Approximate values: calculated results with some random noise added.

Approximate HSE06 charge-state transition level (−1/−2) under the CBM for a pair made of the Ga vacancy and P-site Te (VGa–TeP) in zincblende GaP (No. 216): 1.19 eV.
Using approximate r2SCAN+rVV10 with HSE06 band edges, we find that the Schottky barrier to the valence band for Mg4Nb2O9(0001) covered by Ru4Si3(010) (remark: this method failed a lab check: a barrier's change between two metals on one substrate) is 2.6 eV.
For a pair made of the O vacancy and Al-site Ga (VO–GaAl) in theta-Al2O3, the pair binding energy (neutral pair from neutral constituents, energy cost of separating the pair) expected from approximate HSE06 is 1.25 eV.
Checked the approximate r2SCAN energy on the Ga site in the fifth atomic layer of GaN relative to the main interface site for iron substituted for aluminum or gallium at the interface between AlN and the GaN(0001) substrate (impurity sheet density 2.85×10¹⁴ cm⁻²) and got 0.06 eV.
Note that the approximate r2SCAN site-energy difference ΔE (In0.5Al0.5P interior − In0.5Ga0.5P interior) for Fe_Al, Fe_Ga or Fe_In at the In0.5Al0.5P/In0.5Ga0.5P(001) interface (impurity sheet density 1.55×10¹⁴ cm⁻²) is about 0.05 eV.
The approximate r2SCAN result for the ΔE relative to the closest pair (lowest found, q = 0, d = 4.75 Å) of F on O's site next to Y on Zr's site in HfZrO4 (Pc, an ordered alloy) is 0.2 eV.
The pair binding energy (neutral pair from neutral constituents, energy cost of separating the pair) obtained with approximate HSE06 for a pair made of a Ge vacancy and B at a substitutional site (VGe–BGe) in diamond-cubic Ge is about -0.2 eV.
For the KNbO3/LaSc0.75Lu0.25O3 interface grown on KNbO3(001), the valence band lineup (first layer measured from the second layer) expected from approximate dielectric-dependent hybrid with spin–orbit coupling is about -0.41 eV.
According to approximate HSE06, the charge-state transition level (+2/+1) referenced to the VBM for a pair made of H at an interstitial site and As at a substitutional site (H(i)–As(C)) in diamond (C) (remark: As_C–H_i(+2) is lower with its parts further apart) equals about 0.9 eV.
The approximate HSE06 number for the metastable charge-state transition level (+1/0) under the CBM of a pair made of the O vacancy and Hf-site Ti (VO–TiHf) in HfO2 (No. 29) is 1.90 eV.
Property: conduction band lineup (top layer measured from the bottom layer); system: Mo0.75W0.25Se2 on HfNCl; approximate r2SCAN+rVV10 with HSE06 band edges value: 0.35 eV.
For Te-vacancy-assisted migration of Te-site Cl in CdTe (No. 216, zinc-blende, charge state +3) (remark: The guest and the vacancy have formal charges of one sign, so they may repel, and be kept together only by the definition; The lowest form's or the saddle's largest moves, in the smaller cell and then in HSE06, add up to over 0.8 Å, so HSE06's value is less sure), we find the approximate HSE06 highest TS energy among impurity hops to be about 0.10 eV.
What does approximate HSE06 with spin–orbit coupling give for the conduction band lineup (second layer measured from the first layer) of the AlAs0.5625Sb0.4375/In0.3125Al0.6875As interface grown on InP(001)? about -0.13 eV.
What does approximate r2SCAN give for the ΔE relative to the closest pair (lowest found, q = +2, d = 5.67 Å) of a pair made of Ga-site B and an As antisite on the Ga site (BGa–AsGa) in cubic GaAs? about 0.12 eV.
We consider a pair made of O-site F and La-site Ca (FO–CaLa) in rhombohedral LaAlO3, for which the approximate HSE06 pair binding energy (neutral pair from neutral constituents, energy cost of separating the pair) is 5.46 eV.
We report the approximate r2SCAN relative energy when substituting for Ge in the first Ge atomic layer (main interface site = 0) for substitutional Mg on Ge or Si sites at the Ge/Si(001) interface (impurity sheet density 1.69×10¹⁴ cm⁻²) as about 0.4 eV.
The approximate HSE06 prediction for the dopant energy at the interface relative to that in bulk GaAs of silicon substituted for aluminum or gallium at the interface between Al0.5Ga0.5As and the GaAs(001) substrate (impurity sheet density 1.56×10¹⁴ cm⁻²) is about 0.0 eV.
